Estimates for ideal, clean interfaces

With ML-r2SCAN+rVV10, we obtain for the P6̄m2 WC(112̄0)/Fm3̄m Rh(100) interface an ideal work of separation of 5.15 J/m2.

With ML-r2SCAN+rVV10, we obtain for the I4̄2d CaGeN₂(110)/I4/mmm KAgO(110) interface an ideal work of separation of 0.71 J/m2.

Calculations on the Fd3̄m LuRh₂(110)/P6/mmm LaGa₂(0001) interface with ML-r2SCAN+rVV10 yield an ideal work of separation of 3.67 J/m2.

Calculations on the P6₃/mmc Ti₂GaN(0001)/P6₃/mmc La(0001) interface with ML-r2SCAN+rVV10 yield an ideal work of separation of 2.83 J/m2.

Calculations on the Imm2 Cu₂GeTe₃(010)/P3m1 CuScS₂(112̄0) interface with ML-r2SCAN+rVV10 (remark: this method failed a lab check: work of separation) yield an ideal work of separation of 0.46 J/m2.

With ML-r2SCAN+rVV10, we obtain for the Cmcm NbB(010)/P4₂/mnm SnO₂(100) interface (remark: this method failed a lab check: work of separation) an ideal work of separation of 3.91 J/m2.

With ML-r2SCAN+rVV10, we obtain for the Pna2₁ ZnCl₂(100)/C2/c BiVO₄(110) interface an ideal work of separation of 0.67 J/m2.

Calculations on Cmcm YGe(010) on Fm-3m Mg2Sn(111) with ML-r2SCAN+rVV10 (remark: this method failed a lab check: work of separation) yield an ideal work of separation of 1.36 J/m2.

Calculations on the P6₃/mmc Nd(0001)/I4/mmm TiAl₃(001) interface with ML-r2SCAN+rVV10 yield an ideal work of separation of 2.7 J/m2.

With ML-r2SCAN+rVV10, we obtain for R-3m As(0001) on F-43m ErAuSn(110) (remark: this method failed a lab check: work of separation) an ideal work of separation of 1.25 J/m2.

Calculations on the Fm3̄m HoS(100)/R3̄m MgCN₂(112̄0) interface with ML-r2SCAN+rVV10 (remark: this method failed a lab check: work of separation) yield an ideal work of separation of 0.81 J/m2.

With ML-r2SCAN+rVV10, we obtain for the C2/m CoGe(001)/I4/mcm Cr₅B₃(001) interface an ideal work of separation of 5.04 J/m2.